Predictions of a model fitted to DFT for known or invented materials (not simulated directly):

ML-r²SCAN+rVV10 with HSE06 band edges run on cubic TiN(100)/cubic ScPdSb(100) contact (remark: this method failed a lab check) finished: electron barrier = 0.4 eV
an ML model of the study of a defect (r²SCAN+rVV10, against HSE06's band edges) run on Sn3O2Br2 in Cmcm, interstitial H (remark: further charges may be stable) finished: defect's formation energy in mid-gap, under the growth that favours it = 1.4 eV
ML-r²SCAN+rVV10 with HSE06 band edges run on cubic Ti3InN(100)/cubic BaTe(100) contact (remark: this method failed a lab check) finished: electron barrier = 0.2 eV
ML-r²SCAN+rVV10 with HSE06 band edges run on monoclinic ordered MgTe0.5Se0.5 in Cm, Mg-site Lu (Lu_Mg) (remark: further charges may be stable) finished: transition level above valence band (0/-1) = 3.0 eV